At the ML-r²SCAN level, Al₆WO₁₂ [R3̄] (at 300 K) shows a monoisotopic lattice thermal conductivity of 10.2 W/(m K). At the ML-r²SCAN level, RbSi(P2O7)F [P21] (at 300 K) shows a monoisotopic lattice thermal conductivity of 2.27 W/(m K). At the ML-r²SCAN level, Zn₇SiN₆ [Ibam] (at 300 K) shows a monoisotopic lattice thermal conductivity of 2.93 W/(m K). According to ML-r2SCAN+rVV10, Al₄Zn₉In₂As₁₂ [Cc] (temperature: 300) has an isotopically pure average lattice thermal conductivity at 300 K (r2SCAN, BTE) of 6.3 W/(m K). According to ML-r²SCAN, HgMoO4 [P-1] (temperature: 300) has an isotopically pure average lattice thermal conductivity at 300 K (r2SCAN, BTE) of 1.35 W/(m K). According to ML-r²SCAN, Cu2AtCl2O6F [P1] (at 300 K) has a monoisotopic lattice thermal conductivity of 1.20 W/(m K). According to ML-r²SCAN, TiTaRhNiSi₂ [R3m] (temperature: 300) has an isotopically pure average lattice thermal conductivity at 300 K (r2SCAN, BTE) of 27.0 W/(m K). At the ML-r²SCAN level, C₃₀H₁₈O₆ [P1̄] (temperature: 300) shows an isotopically pure average lattice thermal conductivity at 300 K (r2SCAN, BTE) of 2.58 W/(m K). At the ML-r2SCAN+rVV10 level, Sn₃Se₃S [P2₁/m] shows an isotopically pure average lattice thermal conductivity at 300 K (r2SCAN, BTE) of 0.92 W/(m K). At the ML-r²SCAN level, YCuO₂ [Pnma] (at 300 K) shows a monoisotopic lattice thermal conductivity of 5.8 W/(m K). At the ML-r²SCAN level, TlHgO(PO₄) [C2/c] (at 300 K) shows a monoisotopic lattice thermal conductivity of 1.48 W/(m K). At the ML-r2SCAN+rVV10 level, ScZn₂Sb₃F₂₂ [I4̄3m] (at 300 K) shows a monoisotopic lattice thermal conductivity of 1.18 W/(m K). At the ML-r²SCAN level, Sc₃CoO₆ [R3̄] (temperature: 300) shows an isotopically pure average lattice thermal conductivity at 300 K (r2SCAN, BTE) of 20.5 W/(m K). According to ML-r²SCAN, Na₂Cr₃SbS₈ [P1] (at 300 K) has a monoisotopic lattice thermal conductivity of 3.5 W/(m K). According to ML-r²SCAN, PbSe₃ [P4̄2₁m] (at 300 K) has a monoisotopic lattice thermal conductivity of 0.62 W/(m K). According to ML-r²SCAN, Dy(OH)₃ (dysprosium trihydroxide) [P6₃/m] (at 300 K) has a monoisotopic lattice thermal conductivity of 4.8 W/(m K). At the ML-r²SCAN level, OsAl3 [P42/mnm] (at 300 K) shows a monoisotopic lattice thermal conductivity of 8.5 W/(m K). According to ML-r2SCAN+U, V₂Cu₄NiPO₁₁ [C2] (at 300 K) has a monoisotopic lattice thermal conductivity of 1.54 W/(m K). At the ML-r2SCAN+rVV10 level, Pu₃ScAl₆Si₃N₇ [P3m1] shows an isotopically pure average lattice thermal conductivity at 300 K (r2SCAN, BTE) of 15.4 W/(m K). At the ML-r²SCAN level, SrNb₂S₄ [Pbcm] shows an isotopically pure average lattice thermal conductivity at 300 K (r2SCAN, BTE) of 8.4 W/(m K). At the ML-r²SCAN level, Sr₂MgSi₂O₇ (distrontium magnesium disilicate) [P2₁/c] (temperature: 300) shows an isotopically pure average lattice thermal conductivity at 300 K (r2SCAN, BTE) of 2.41 W/(m K). According to ML-r²SCAN, RaGe4O9 [P32] (at 300 K) has a monoisotopic lattice thermal conductivity of 2.86 W/(m K). At the ML-r²SCAN level, ZnF₂·4H₂O [Pca2₁] shows an isotopically pure average lattice thermal conductivity at 300 K (r2SCAN, BTE) of 1.87 W/(m K). At the ML-r2SCAN+rVV10 level, Ca₃Tl₂P₄ [C2/c] (at 300 K) shows a monoisotopic lattice thermal conductivity of 1.15 W/(m K).